Machine-learning estimates for real and hypothetical materials

According to ML-r²SCAN, Al2SiO5 in Pnnm has a mean electron effective mass of 0.47 electron masses.
According to ML-r²SCAN+rVV10, Si32H36FeN4 in P-1 has a mean electron effective mass of 4.7 electron masses.
At the ML-r²SCAN+rVV10 level, Ba6OSe3S2 in C2/m shows a mean electron effective mass of 0.50 electron masses.
According to ML-r²SCAN, Lu8Ti9In4O36 in No. 1 has a mean electron effective mass of 5.9 electron masses.